Estimates, from a fitted model

# ML-estimated thermal expansion coefficient [10⁻⁶ K⁻¹]; ML-estimated compression modulus [gigapascals]; ML-estimated atomic volume [Å³]
HfSiPd2: 12.0 169 15.5
strontium sulphite (SrSO₃): 18.6 57 14.3
Ca₂Mg₉V₆Fe₂O₂₈: 8.2 119 11.5
hexagonal Zr₃GeC₂ [P6₃/mmc, no. 194]: 7.5 177 15.0
ZnGe2TeS2: 13.0 38.1 23
FeIO: 17.4 35.0 21
Ta₀.₉₉W₀.₀₁: 6.6 198 18.1
Sr₃PN: 12.2 56 25
hexagonal Ti₆AlCuC₄ [P6₃/mmc, no. 194]: 9.6 170 12.3
Li₂Ni₂TeO₆: 16.0 120 9.9
Ga₀.₃Fe₁.₇O₃: 9.4 207 10.3
Al₂CuInS₄: 9.3 62 20
LiGd(TiO₃)₂: 11.2 151 11.1
PrBi₃C₆Cl₁₈: 26.8 13.5 26
hexagonal Pr₂InC [P6₃/mmc, no. 194]: 10.2 67 25
Ru₂W: 7.1 316 14.3
LiAlB₂O₅: 9.7 95 9.4
KLiCoF5: 24.0 36.6 13.2
MgPbSe2O8: 14.5 55 13.4
tetragonal Nb₄.₀₅₄₅Ti₀.₇₁₅₅Te₄ [I4/m, no. 87]: 12.4 68 23
cubic Co₀.₃Cu₀.₇O [Fm-3m, no. 225]: 11.1 105 10.0
trigonal Mg₃.₄₉Y₀.₀₁Sb₁.₈Bi₀.₂ [P-3m1, no. 164]: 22.1 40.5 26
Lu₀.₉₇In₀.₀₃F₃: 15.9 97 12.0
Sr0.75Ca0.25CO3: 21.4 65 12.6
Zr₀.₀₆Ni₀.₉₄: 12.3 191 11.5
Zn5As6WO17: 12.8 51 14.1
Cd0.95Mg0.05 [P63/mmc]: 29.3 46.5 22
Zr₃ZnO₇: 8.5 178 11.9
Rb₂CaTa₂O₇: 12.3 94 14.8
RbH₂: 28.4 10.6 21
La2YFeO6 [Pnma]: 9.6 151 13.6
La₃(BO₃)Cl₃: 14.1 71 19.3